Estimates for ideal, clean interfaces

orthorhombic Ag<sub>2</sub>SiO<sub>3</sub>(001) covered by tetragonal GeO<sub>2</sub>(100) by ML-estimated r2SCAN+rVV10 => interface separation energy 0.5 J/m^2